| compound | symmetry | case | functional | lattice thermal conductivity κ$_{pure}$ of isotopically pure material [W m-1 K-1] |
|---|---|---|---|---|
| NbCrMoWO8 | P212121 | at 300 K | ML-r2SCAN+U | 10 |
| Cu$_3$FeGaRh$_3$O$_9$ | No. 156 | at T = 300 K | ML-r2SCAN+U | 32 |